Values estimated by a neural network for possibly hypothetical materials (not simulated directly).

InGaP (In fraction 0.9375)/In0.5625Al0.1875Ga0.25As on InP(001) / ML-HSE06 + SOC (remark: this method failed a lab check) / valence band offset of In0.9375Ga0.0625P with respect to In0.5625Al0.1875Ga0.25As -0.33 eV
CaBi4O8 (P-1, triclinic), (10-1) facet / ML-r²SCAN / ionisation energy 4.44 eV
PdAg3Zr9Y2O24 (P4, tetragonal) / ML-r²SCAN / ΔH_f -3.07 eV per atom
Zn2Cu2Ge3P6 (I-42m, tetragonal) / ML-r²SCAN / shear modulus 54 GPa
ZrSr3GeO7 (Amm2, orthorhombic) / ML-r²SCAN (remark: without LO-TO splitting) / highest optical phonon frequency at Γ 807 1/cm
TiTa6BaS9 (P-42m, tetragonal) / ML-r2SCAN+D4 / shear modulus 67 GPa
CrZr5 (Cmmm, orthorhombic), (131) facet / ML-r²SCAN / surface energy 1.65 J/m²
Fe5SrAs3 (Cmcm, orthorhombic), As–Fe antisite pair, charge: 0 / ML-r²SCAN / formation energy of a close antisite pair 2.92 eV
ZrHgO3 (R-3c, rhombohedral), evaluated at temperature T = 300 K / ML-r²SCAN / lattice contribution to thermal conductivity in the isotopically pure limit 3.3 W/(m K)
Li4P4O8Sr4H4·4H2O (P-1, triclinic) / ML-r²SCAN / valence-band hole effective mass 5.7 m_e
NaSiB6 (Imma, orthorhombic), (011) facet / ML-RPBE / nitrogen adsorption energy calculated with the RPBE functional -0.72 eV
C20H18I2N2O6Pd (P-1, triclinic) / ML-r2SCAN+rVV10 / m_e* 6.4 m_e
SnHfSi2S7 (C2, monoclinic), In_Sn, at the chemical potential limit most favorable to the defect / ML-r2SCAN with HSE06 band edges (remark: further charges may be stable) / formation energy ΔE_f with the Fermi level at the center of the bandgap 0.40 eV
Mn4GeP (P3) / ML-r²SCAN / ΔH_f -0.34 eV per atom
amorphous Si53La23Co17Al7 oxide / ML-r²SCAN (remark: a learned potential made the glass) / formation energy per atom (ΔE_f) -3.01 eV per atom
melt-quenched amorphous silicon boron calcium oxide (Si0.46B0.28Ca0.26O1.6) / ML-r2SCAN with HSE06's shift (remark: a learned potential made the glass; this method failed a lab check) / predicted Tauc band gap 6.87 eV